Machine-learning estimates for real and hypothetical materials (not first-principles results):

* GdLaGeI₂ [P3m1]: ML-r2SCAN+rVV10 formation energy -1.42 eV/atom
* ScB12 on AlGaN2(0001): ML-r2SCAN with HSE06 band edges (remark: this method failed a lab check) electron barrier 1.60 eV
* amorphous Si₁₆.₁La₁₂B₅.₆Ca₃.₈O₆₂.₅: ML-r²SCAN (remark: a learned potential made the glass) static dielectric constant 11.2
* BaSnO₃–SrHfO₃ heterointerface, coherently strained to (001)-oriented KNbO₃: an ML model of a dielectric-dependent hybrid + SOC (remark: this method failed a lab check) electron barrier from the first layer into the second 2.93 eV
* BaY on amorphous HfO2 with 4.5 O/nm² between them: ML-r²SCAN (remark: a learned potential made the glass; this method failed a lab check) effective work function 3.25 eV
* SrCuAs (0001)/Ge₂Sb₂Te₅ (0001) interface: ML-r2SCAN+rVV10 with HSE06 band edges valence offset (film less substrate) 0.62 eV
* ZnCdTh₂As₂N₂ [R3̄m]: ML-r²SCAN static dielectric constant 28.8
* W₇Zn₇Np₂PuO₃₄(010) [Imm2], from the bulk band edges: ML-r2SCAN+U ionization energy 6.50 eV
* BiAl0.25Sc0.75O3/SrSnO3 on BiSc0.75Lu0.25O3(001): an ML model of a dielectric-dependent hybrid + SOC (remark: this method failed a lab check) hole barrier from the first layer into the second 1.44 eV
* NiFeCuSc [F-43m]: ML-r²SCAN formation energy -0.11 eV/atom
* amorphous Zr₁₅.₄Y₁₀.₅Hf₈.₁Si₁.₁O₆₄.₉: ML-r²SCAN (remark: a learned potential made the glass) static dielectric constant 20.9
* ZnSTe (81.25% Te)–InAlAs (12.5% In) heterointerface, coherently strained to (110)-oriented In₀.₈₁₂₅Al₀.₁₈₇₅P: ML-HSE06 + SOC (remark: this method failed a lab check) hole barrier from the first layer into the second 0.31 eV